Properties predicted by machine learning.

When KCuTiSe3 (space group P21/m) is calculated with ML-r²SCAN+rVV10, the isotopically pure average lattice thermal conductivity at 300 K (r2SCAN, BTE) is 1.61 W/(m·K).
When Be4SiN4 (space group P-1, #2) (at 300 K) is calculated with ML-r2SCAN meta-GGA, the isotope-pure lattice thermal conductivity (LTC) is 43 W/(m·K).
We ran ML-r²SCAN+U on SrMn3O4 (strontium manganese oxide) (space group P21, #4) (at 300 K) and found that its isotope-pure lattice thermal conductivity (LTC) is 2.84 W/(m·K).
When KPrSiO4 (space group P21) (at 300 K) is calculated with ML-r²SCAN+rVV10, the isotope-pure lattice thermal conductivity (LTC) is 2.08 W/(m·K).
When Mg2SnSe4 (space group Imma) is calculated with ML-r2SCAN meta-GGA, the isotopically pure average lattice thermal conductivity at 300 K (r2SCAN, BTE) is 3.8 W/(m·K).
When AsO2 (space group P63/mmc, #194) (temperature: 300) is calculated with ML-r²SCAN+rVV10, the isotopically pure average lattice thermal conductivity at 300 K (r2SCAN, BTE) is 8.6 W/(m·K).
We ran ML-r2SCAN meta-GGA on Ge2MoO7 (space group P1, #1) and found that its isotopically pure average lattice thermal conductivity at 300 K (r2SCAN, BTE) is 3.4 W/(m·K).
When BeIn2Ta2O9 (beryllium indium tantalum oxide) (space group Cmc21, #36) is calculated with ML-r2SCAN meta-GGA, the isotopically pure average lattice thermal conductivity at 300 K (r2SCAN, BTE) is 3.16 W/(m·K).
When Ag2Sb4S11 (space group C2/m) is calculated with ML-r2SCAN meta-GGA, the isotopically pure average lattice thermal conductivity at 300 K (r2SCAN, BTE) is 0.88 W/(m·K).
We ran ML-r2SCAN meta-GGA on Nd10Si4Ge6O35 (space group P4/mbm) (temperature: 300) and found that its isotopically pure average lattice thermal conductivity at 300 K (r2SCAN, BTE) is 1.97 W/(m·K).
When ordered CaSe0.5S0.5 (space group Pmn21, #31) (at 300 K) is calculated with ML-r²SCAN+rVV10, the isotope-pure lattice thermal conductivity (LTC) is 7.2 W/(m·K).
We ran ML-r2SCAN meta-GGA on LuScO3 (lutetium scandium oxide) (space group R32, #155) (at 300 K) and found that its isotope-pure lattice thermal conductivity (LTC) is 9.8 W/(m·K).
We ran ML-r2SCAN meta-GGA on Ca6SiO8 (space group Fm-3m, #225) (at 300 K) and found that its isotope-pure lattice thermal conductivity (LTC) is 8.0 W/(m·K).
When Mg2Cr3VS8 (space group R-3m) (at 300 K) is calculated with ML-r2SCAN meta-GGA, the isotope-pure lattice thermal conductivity (LTC) is 10.6 W/(m·K).
When PbZrO3 (lead zirconium oxide) (space group Imma, #74) (at 300 K) is calculated with ML-r2SCAN meta-GGA, the isotope-pure lattice thermal conductivity (LTC) is 1.70 W/(m·K).
When TbSb3S6 (space group P21/m) (temperature: 300) is calculated with ML-r²SCAN+rVV10, the isotopically pure average lattice thermal conductivity at 300 K (r2SCAN, BTE) is 1.58 W/(m·K).
We ran ML-r²SCAN+U on ZnSO4·H2O (space group C2/c) (at 300 K) and found that its isotope-pure lattice thermal conductivity (LTC) is 2.20 W/(m·K).
We ran ML-r2SCAN meta-GGA on Cd6Te2SeO3 (space group I-42d, #122) (at 300 K) and found that its isotope-pure lattice thermal conductivity (LTC) is 2.03 W/(m·K).
When Ni3ZnO4 (nickel zinc oxide) (space group C2/m, #12) (at 300 K) is calculated with ML-r2SCAN meta-GGA, the isotope-pure lattice thermal conductivity (LTC) is 16.6 W/(m·K).
We ran ML-r²SCAN+U on Ti12CoBiO24 (titanium cobalt bismuth oxide) (space group Pmc21, #26) (at 300 K) and found that its isotope-pure lattice thermal conductivity (LTC) is 3.23 W/(m·K).
When Lu2SnS5 (lutetium tin sulfide) (space group C2/m, #12) (temperature: 300) is calculated with ML-r²SCAN+rVV10, the isotopically pure average lattice thermal conductivity at 300 K (r2SCAN, BTE) is 4.1 W/(m·K).
When Ba2AlGaSe5 (space group Cmc21) (at 300 K) is calculated with ML-r²SCAN+rVV10, the isotope-pure lattice thermal conductivity (LTC) is 1.13 W/(m·K).
When Ge2H2O5 (space group Cmmm, #65) is calculated with ML-r2SCAN meta-GGA, the isotopically pure average lattice thermal conductivity at 300 K (r2SCAN, BTE) is 13.4 W/(m·K).
When RaCaGe2O6 (space group P-1) is calculated with ML-r2SCAN meta-GGA, the isotopically pure average lattice thermal conductivity at 300 K (r2SCAN, BTE) is 1.81 W/(m·K).